ML-r²SCAN+U predicts that BaSrCrAs$_4$SO$_{14}$ (Cm) has a Θ$_D$ from the first moment of the phonon DOS of 778 K.
ML-r2SCAN gives Ba$_9$Sr$_6$Pb$_5$F$_{40}$ (P2$_1$/c) a Θ$_D$ from the first moment of the phonon DOS of 356 K.
ML-r2SCAN predicts that Sc5Ge3 (P63/mcm) has a Θ$_D$ from the first moment of the phonon DOS of 352 K.
ML-r²SCAN+rVV10 predicts that RbMgSb (P4/nmm) has a Θ$_D$ from the first moment of the phonon DOS of 242 K.
ML-r2SCAN gives SmAlS$_3$ (I-42m) a Θ$_D$ from the first moment of the phonon DOS of 444 K.
ML-r²SCAN+rVV10 gives Hg$_2$ZnSeS$_2$ (Cmc2$_1$) a Θ$_D$ from the first moment of the phonon DOS of 291 K.
ML-r2SCAN gives Sr$_9$K$_2$Zn$_4$O$_{14}$ (C2/m) a Θ$_D$ from the first moment of the phonon DOS of 469 K.
ML-r2SCAN gives Mg$_2$SiS$_4$ (Pnma) a Θ$_D$ from the first moment of the phonon DOS of 510 K.